TaV3Te3Mo2 (space group R-3m), (0001) surface
functional: ML-r²SCAN
WF: 4.22 eV

In4SbS3 (space group I4/mmm), (001) surface
functional: ML-r²SCAN+rVV10
WF: 4.14 eV